compound, symmetry, method, fraction of daylight transmitted by a 10-nm-thick film [%]
La2PSb, Cmcm, ML-r²SCAN+rVV10, 42.0